Estimates, from a fitted model

Room-temperature ML-estimated heat of formation of ScCr<sub>2</sub> (Fd-3m): 0.11 eV/atom
Room-temperature ML-estimated heat of formation of SmEuCl<sub>2</sub>O<sub>2</sub>: -3.30 eV/atom
Room-temperature ML-estimated heat of formation of PtBr<sub>2</sub>: -0.26 eV/atom
Room-temperature ML-estimated heat of formation of AsOCl: -1.08 eV/atom
Room-temperature ML-estimated heat of formation of Tc2P3: -0.54 eV/atom
Room-temperature ML-estimated heat of formation of Pr4Sc2O9: -3.88 eV/atom
Room-temperature ML-estimated heat of formation of Cs2NbCl6: -1.96 eV/atom